Calculated results with some random noise added

Calculations on As substituting for Si paired with P substituting for Si in 4H-SiC with approximate HSE06 yield a binding energy (positive if they attract) (Fermi level at mid-gap) of -0.46 eV.
With approximate HSE06, we obtain for Al substituting for Ga paired with an O interstitial in InGaZnO$_4$ (space group P2/m, No. 10) (an ordered alloy) a binding energy (positive if they attract) (between neutral defects) of 0.13 eV.
Calculations on Y substituting for Hf paired with an interstitial Li atom in baddeleyite-type HfO$_2$ with approximate HSE06 yield a binding energy (positive if they attract) (Y_Hf(-1) + Li_i(+1) → Y_Hf–Li_i(0)) of 0.39 eV.
Calculations on Sr on La's site next to a vacancy of O in hexagonal La2O3 (space group P-3m1) with approximate HSE06 yield a binding energy (positive if they attract) (Sr_La(-1) + v_O(-2) → Sr_La–v_O(-3)) of -0.04 eV.
Calculations on Nb substituting for Sn paired with a Sn vacancy defect in rutile SnO$_2$ with approximate HSE06 (remark: Nb_Sn–v_Sn can rearrange into a lower defect; v_Sn(-4) may not be converged; v_Sn can rearrange into a lower defect) yield a binding energy (positive if they attract) (Nb_Sn(+1) + v_Sn(-4) → Nb_Sn–v_Sn(-3)) of 2.94 eV.
Calculations on Be substituting for B paired with a N antisite on the B site in hexagonal BN with approximate HSE06 yield a binding energy (positive if they attract) (between neutral defects) of 2.59 eV.
With approximate HSE06, we obtain for La on Ca's site next to O on F's site in CaF2 (space group Fm-3m) (remark: the host may rearrange around La_Ca–O_F(+2); the host may rearrange around O_F(+1)) a binding energy (positive if they attract) (La_Ca(+1) + O_F(+1) → La_Ca–O_F(+2)) of -0.63 eV.
With approximate HSE06, we obtain for Li substituting for Ga paired with S substituting for N in GaN a binding energy (positive if they attract) (between neutral defects) of 4.26 eV.
Calculations on C substituting for O paired with In substituting for Ga in monoclinic Ga$_2$O$_3$ with approximate HSE06 yield a binding energy (positive if they attract) (C_O(+3) + In_Ga(0) → C_O–In_Ga(+3)) of -0.37 eV.
Calculations on N substituting for O paired with P substituting for Si in zircon-type HfSiO$_4$ with approximate HSE06 (remark: N_O–P_Si(-4) has rearranged away from the named sites; some electrons of N_O–P_Si(-4) may be the host's own; some electrons of P_Si(-3) may be the host's own) yield a binding energy (positive if they attract) (N_O(-1) + P_Si(-3) → N_O–P_Si(-4)) of -0.45 eV.
With approximate HSE06, we obtain for N substituting for O paired with N substituting for O in m-ZrO$_2$ a binding energy (positive if they attract) (N_O(-1) + N_O(+2) → N_O–N_O(+1)) of 2.56 eV.
Calculations on Sc substituting for Hf paired with Y substituting for Zr in ordered Hf$_{0.5}$Zr$_{0.5}$O$_2$ (space group Pc, No. 7) (an ordered alloy) with approximate HSE06 yield a binding energy (positive if they attract) (Fermi level at mid-gap) of -0.12 eV.